The following values are all machine-learning estimates of the named functional's results, rather than calculations or measurements. Some random noise has been added.

Modelling the Ni_i defect at an interface site in the Hf3Si2/Si(111) stack (remark: an idealized interface) with ML-predicted r2SCAN, one finds that the energy of segregation (dopant at the optimal interface site minus dopant in the semiconductor) is -1.5 eV.
We report the ML-predicted r2SCAN segregation energy per dopant atom for Au on Si(111) with a substitutional Be atom at the interface (remark: an idealized interface) as about -2.24 eV.
The ML-predicted r2SCAN prediction for the segregation energy (energy change on moving the dopant from inside the semiconductor to its most stable interface site) of one B atom in an interstitial position located at the Si(111)/Cu boundary (remark: an idealized interface) is about -2.3 eV.
The predicted segregation energy (energy change on moving the dopant from inside the semiconductor to its most stable interface site) for an interface between CoSi2 and Si(110) containing one Mn atom in an interstitial position (remark: an idealized interface), using ML-predicted r2SCAN, is about -3.0 eV.
Our ML-predicted r2SCAN estimate of the bulk-to-interface segregation energy for the Bi-on-Ge substitution at the junction of Sc5Si3 and Ge(001) (remark: an idealized interface) is about -1.8 eV.
Applied to one Bi atom in place of a host Si atom at the interface of NiGa on SiGe(001) (remark: an idealized interface), ML-predicted r2SCAN gives the segregation energy (final minus initial energy as the dopant leaves the semiconductor interior for the best interface site) as -1.0 eV.
Q: What is the ML-predicted r2SCAN dopant segregation energy (best interface site relative to the semiconductor interior, negative if the interface is preferred) for a single Ta interstitial at the boundary between Si(001) and a film of HfRu (relaxed from COD 1538250) (remark: an idealized interface)? A: about -2.4 eV.
We consider one N atom in an interstitial position at the plane of contact between Ni3Ge (Cu3Au type) and Si(110) (remark: an idealized interface), for which the ML-predicted r2SCAN interface segregation energy (lowest-energy interface site minus semiconductor bulk site) is about -2.2 eV.
For a single N interstitial placed at the Rh-on-Ge(110) interface (remark: an idealized interface), the segregation energy per atom (most stable interface position minus a position inside the semiconductor) expected from ML-predicted r2SCAN is -1.5 eV.
The ML-predicted r2SCAN segregation energy (minimum dopant energy over interface sites minus its energy within the semiconductor) for one Cr atom in an interstitial position at an interface site in the Lu/Si(110) stack (remark: an idealized interface) is -1.9 eV.
